Predictions of a model fitted to DFT for real and hypothetical materials (not simulated directly):

With ML-r²SCAN, we obtain for TiTaMg4 [Cm] an average acoustic velocity of 3.26 km s⁻¹.
With ML-r²SCAN, we obtain for LaCuCd [P-62m] an average acoustic velocity of 1.90 km s⁻¹.
With ML-r²SCAN, we obtain for CaGa3Co4 [P4/mmm] an average acoustic velocity of 3.12 km s⁻¹.
Calculations on tetragonal Sr2Au3AlSi4 [P-4m2, no. 115] with ML-r²SCAN yield an average acoustic velocity of 2.56 km s⁻¹.
With ML-r2SCAN+rVV10, we obtain for CrYS3 [R-3] an average acoustic velocity of 3.45 km s⁻¹.
Calculations on La4C7 [P21/c] with ML-r²SCAN yield an average acoustic velocity of 3.08 km s⁻¹.
With ML-r²SCAN, we obtain for hexagonal Zr3Ga [P63/mmc, no. 194] an average acoustic velocity of 2.91 km s⁻¹.
Calculations on Ti4C3N [Pm-3m] with ML-r²SCAN yield an average acoustic velocity of 7.12 km s⁻¹.
Calculations on triclinic Ca6Al2N6H [P-1, no. 2] with ML-r²SCAN yield an average acoustic velocity of 4.84 km s⁻¹.
With ML-r²SCAN, we obtain for CuAg3Pd12Ru4 [I4mm] an average acoustic velocity of 2.66 km s⁻¹.
With ML-r2SCAN+U, we obtain for rhombohedral MnGe3U2(PO4)6 [R3, no. 146] an average acoustic velocity of 2.66 km s⁻¹.
With ML-r²SCAN, we obtain for monoclinic Ca9Y4Mg8Rh9 [Cm, no. 8] an average acoustic velocity of 2.60 km s⁻¹.